Surrogate-model predictions for known or invented materials (not calculations).

Compound, Symmetry, Case, Method, Result
Sr2SeNi4Zn3, P-4m2, -, ML-DFT-r2SCAN, best-axis ρλ 15.3 ×10⁻¹⁶ Ω m²
Ba2Hf3O8, C2/m, "(31-1) surface, from the bulk band edges", ML-DFT-r2SCAN, conduction band minimum below the vacuum level 1.42 eV
CuN2O6, Immm, -, ML-DFT-r2SCAN, 44 component of the elastic stiffness tensor in Voigt notation 9.9 GPa
C22H12N2F2Se, P-1, -, ML-r2SCAN+rVV10, DOS effective mass md* of the conduction band 5.2 m₀
BaSn4Y, F-43m, -, ML-DFT-r2SCAN, density of states at the Fermi level with spin-orbit coupling 0.472 per eV per atom
Ag2MgSiSe4, I-42m, at 300 K, ML-r2SCAN+rVV10, median vg (heat carriers) 1.44 km s⁻¹
Ba2MgPN, P4/mmm, -, ML-DFT-r2SCAN, 700–1350 nm absorption cross section per volume of a sphere in water in the small-particle limit 2.47 μm²/μm³
SrAgZn, P63/mmc, -, ML-DFT-r2SCAN, reflectivity at 633 nm 67.2 %
Ba7CaGa21La40Sn3, P2_1/m, -, ML-DFT-r2SCAN, density of states at the Fermi energy 0.645 per eV per atom
Ba3C6N4O9, P3, -, ML-DFT-r2SCAN, crystallographic density Dx 3.75 g/cc
V2Ni6Zr, Fmmm, -, ML-DFT-r2SCAN, largest on-site spin moment (sphere-integrated) 0.68 Bohr magnetons
Br9Fr3Rh2, R-3c, at T = 300 K, ML-r2SCAN+rVV10, heat-capacity-weighted mean anharmonic linewidth relative to frequency (%) 3.55
Be9InIr2Ni4, P4_2/mmc, -, ML-DFT-r2SCAN, Im ε_inter at ħω = 0.75 eV 44.2
As2Rh3Ti14Y13, Cmcm, -, ML-DFT-r2SCAN, localised surface plasmon Q factor (−ε1/ε2) for 633 nm light 0.08
AuSi2Y6, C2/m, -, ML-DFT-r2SCAN, density of states at the Fermi level with spin-orbit coupling 0.587 per eV per atom
Ag3S2Se2Ta, Cmm2, -, ML-r2SCAN+rVV10 shifted to the HSE06 gap, Abbe value 10.5